rhombohedral Al2BeC2 [R3m] by ML-r2SCAN → bulk modulus 173 GPa
bilayer CaHBr by ML-r²SCAN+rVV10 (remark: this method failed a lab check) → reversible work of separation per unit interface area 0.278 J/m2
Fe6Ni5Ga [Immm] by ML-r2SCAN → plasma energy 5.82 eV
tetragonal sodium fluoride [P-4c2], 300 K by ML-r2SCAN → isotopically pure lattice thermal conductivity 7.2 W/m·K
rhombohedral As2Rb6TeZn [R-3m] by ML-r2SCAN → isotropic average of the lattice thermal conductivity tensor at room temperature without isotopic disorder (phonon Boltzmann equation, r2SCAN meta-GGA) 0.56 W/m·K
hexagonal Ba4Fe6Pd3Si2Sn2 [P-6m2], neutral Si-site vacancy, under silicon-rich conditions by ML-r2SCAN → energy of formation 2.54 eV
P-3m1 SiTe2(01-11) on Cmce KO(010) by ML-r²SCAN+rVV10 with HSE06 band edges (remark: this method failed a lab check) → barrier height Φ_Bn 3.38 eV
Ta [Im-3m], dilute Ru solute by ML-r2SCAN → E_sol relative to the pure solute element -1.34 eV